Estimates, from a fitted model

# ML-estimated transverse sound velocity [mm/μs]; ML-estimated shear modulus [GPa]; ML-estimated volume per atom [Å³]; ML-estimated formation enthalpy [eV/at.]; ML-estimated bulk modulus [GPa]
Hf$_{0.34}$Ta$_{0.66}$B is 3.84 203 11.6 -0.88 265
Ce$_{2}$As is 2.18 33.3 28 -1.10 57